{"compound": "ordered Hg₀.₅Cd₀.₅S", "space_group": "I4̄2d, No. 122", "system": "T/K = 300", "method": "ML-r2SCAN+rVV10", "isotopically pure κ_ph [W m-1 K-1]": 0.69}